1. Ir2VGe (#123): ML-r2SCAN meta-GGA intensity reflection coefficient at 650 nm 54 %
2. calcium pyroniobate (#12): ML-r2SCAN meta-GGA vibrational free energy at 298 K 36 meV/atom